Estimates for ideal, clean interfaces

hexagonal molybdenum disulfide (0001)/trigonal Hf2N2S(0001) by surrogate r2SCAN+rVV10 => separation work 0.37 J m-2
tetragonal diiron boride (001)/wurtzite copper(I) iodide (11-20) by surrogate r2SCAN+rVV10 (remark: this method failed a lab check: work of separation) => separation work 1.27 J m-2
CsCl-type ErMg(100)/orthorhombic nickel germanide (001) by surrogate r2SCAN+rVV10 => separation work 3.37 J m-2
Fm-3m Ag(100) on Pm-3m LaPb3(111) by surrogate r2SCAN+rVV10 => separation work 1.57 J m-2
orthorhombic platinum digermanide (110)/orthorhombic Cs2Se3(110) by surrogate r2SCAN+rVV10 (remark: this method failed a lab check: work of separation) => separation work 0.69 J m-2
cubic zinc sulfide (110)/cubic barium zirconate (110) by surrogate r2SCAN+rVV10 => separation work 1.08 J m-2
I4/mcm Ta2Ni(110) on P42/mnm IrO2(100) by surrogate r2SCAN+rVV10 => separation work 5.59 J m-2
Fm-3m HfB12(111) on Fm-3m LaN(100) by surrogate r2SCAN+rVV10 (remark: this method failed a lab check: work of separation) => separation work 2.65 J m-2